| formula | functional | result |
|---|---|---|
| NiCl<sub>2</sub>(0001)/BeS(100) interface | ML-r2SCAN+rVV10 with HSE06 band edges | ΔE<sub>v</sub> (NiCl<sub>2</sub> relative to BeS) -1.92 eV |
| Pm-3m BaZrO3(100) on P212121 KAs(001) | ML-r2SCAN+rVV10 with HSE06 band edges | ΔE<sub>v</sub> (BaZrO<sub>3</sub> relative to KAs) -3.28 eV |
| SrIn<sub>2</sub>P<sub>2</sub>(10-10)/CaCO<sub>3</sub>(0001) interface, lattice match 2 | ML-r2SCAN+rVV10 with HSE06 band edges | ΔE<sub>v</sub> (SrIn<sub>2</sub>P<sub>2</sub> relative to CaCO<sub>3</sub>) 4.63 eV |
| MgF<sub>2</sub>(110)/MnS(100) interface | ML-r2SCAN+rVV10 with HSE06 band edges | ΔE<sub>v</sub> (MgF<sub>2</sub> relative to MnS) -6.02 eV |